ML estimates:

We ran an ML model of a dielectric-dependent hybrid with spin–orbit coupling on the interface of BaHf0.5Ge0.5O3 with SrHf0.25Ti0.75O3 (substrate: LaYO3(001)) (remark: this method failed a lab check) and found that its valence band step from SrHf0.25Ti0.75O3 to BaHf0.5Ge0.5O3 is -0.38 eV.

We ran ML-r2SCAN+U on a (100)-oriented Mn4Cu2O7 surface [P2_1/c] and found that its VBM depth below vacuum is 4.93 eV.

When Ni2MgO3 [Imm2] (temperature: 300) is calculated with ML-r2SCAN, the direction-averaged phonon thermal conductivity of the isotopically pure crystal at 300 K from the Boltzmann transport equation with r2SCAN is 42 W/m·K.

We ran ML-r2SCAN+rVV10 with HSE06 band edges on the rhenium(0001)/gallium oxide (11−20) (corundum structure) interface and found that its Schottky barrier Φn is 0.83 eV.

We ran ML-r2SCAN on a neutral Te vacancy in LiBiSn3Te5 [Cm] (Te-rich) and found that its E_form is 1.71 eV.

We ran ML-r2SCAN on Y5Al4GaNi4Ag3 [P-4m2] and found that its Drude plasma frequency is 3.49 eV.

When Si and Co on each other's sites in Co3SiC [Cmcm] (charge: 0) is calculated with ML-r2SCAN, the defect formation energy E_form of a closely spaced antisite pair is 2.64 eV.

We ran ML-r2SCAN on dizinc titanate (Zn2TiO4) [C2/m] (remark: without LO-TO splitting) and found that its top zone-centre optical mode is 703 cm-1.